compound  symmetry  functional  predicted band gap [eV]
Sc<sub>7</sub>Bi<sub>3</sub>O<sub>10</sub>F<sub>10</sub>  No. 6  ML-DD-RSH-CAM with spin-orbit coupling  5.81
trigonal As$_2$LuNa$_3$  P$\bar{3}$m1, no. 164  ML-HSE06 hybrid DFT  1.07
Na2Zn11S12  P-4m2  ML-HSE06 hybrid DFT  3.03
RaLaZnRuO<sub>6</sub>  No. 1  ML-DD-RSH-CAM with spin-orbit coupling  3.23